Estimated by a model fitted to DFT

compound, theory, remark, work of separation [J/m²]
P63/mmc Tm(10-10) on R-3m NaInS2(10-14), surrogate r²SCAN+rVV10, this method failed a lab check: work of separation, 2.1
tetragonal Na2HgO2 (001) with a cubic TmMg (100) overlayer, surrogate r²SCAN+rVV10, this method failed a lab check: work of separation, 2
Fm-3m Rh(100) on Fm-3m NiSi2(111), surrogate r²SCAN+rVV10, -, 4.6
tetragonal CdZnTe2 (112) [zincblende (110)] with a tetragonal Pr2O2Te (103) overlayer, surrogate r²SCAN+rVV10, -, 0.6
tetragonal FeNi (101) with a hexagonal Co (10-11) overlayer, surrogate r²SCAN+rVV10, -, 5.2
hexagonal PtSn (10-10) with a tetragonal NbTe4 (100) overlayer, surrogate r²SCAN+rVV10, -, 0.7
Im-3m Fe(100) on Cmc21 Ag5SbS4(110), surrogate r²SCAN+rVV10, this method failed a lab check: work of separation, 2.4
Pm-3m LuMg(110) on Fm-3m PbSe(110), surrogate r²SCAN+rVV10, this method failed a lab check: work of separation, 1.8